Machine-learning estimates, not calculations

Crystal	Space group	System	Functional	Remark	Result
Si-I	-	Si_i–C_Si complex	ML-estimated hybrid DFT (HSE06)	shallow levels aren't counted	(0/1-) defect level above the top of the valence band 1.02 eV
3C-SiC	F-43m, No. 216	diffusion of the As_Si-V_Si complex, -2 charge state	estimated hybrid DFT (HSE06)	-	migration barrier 3.51 eV
ferroelectric orthorhombic HfO2	-	Be_Hf–Al_Hf complex	ML-predicted hybrid DFT (HSE06)	-	pairing energy ((Al_Hf-Be_Hf)^0 from Al_Hf^0 + Be_Hf^0, positive if bound) 1.45 eV
corundum (Al2O3)	-	W_Al–Ga_O complex	estimated hybrid DFT (HSE06)	-	pairing energy ((Ga_O-W_Al)^4+ from Ga_O^2+ + W_Al^2+, positive if bound) -0.04 eV
monoclinic ZrO2	-	Y_Zr–Mn_Zr complex	surrogate hybrid DFT (HSE06)	-	pairing energy (neutral defects, positive if bound) 0.95 eV